Estimated by a model fitted to DFT

compound	method	work per unit area to separate the interface into two free surfaces [J m-2]
orthorhombic NdGaO₃(001)/cubic NaCl(110) junction	surrogate r2SCAN+rVV10	1.03